Properties predicted by machine learning

Calculations on Ni3Mn2NbO8 (C2/m) with ML-HSE06 yield a predicted energy gap of 1.5 eV.